According to ML-r²SCAN and PBEsol+U, orthorhombic GaMo₃S₄ (Pnnm) has a frequency of the highest polar LO mode of 419 cm^-1.
At the ML-r²SCAN+rVV10 and r²SCAN level, rhombohedral Ca₃GeCl₈ (R-3m) shows a frequency of the highest polar LO mode of 302 cm^-1.
At the ML-r²SCAN+U and HSE06 level, triclinic FeP₂SO₈ (P-1) shows a frequency of the highest polar LO mode of 1365 cm^-1.
At the ML-r²SCAN level, tetragonal BaCd₂Sn₂O₇ (I4/mmm) shows a frequency of the highest polar LO mode of 705 cm^-1.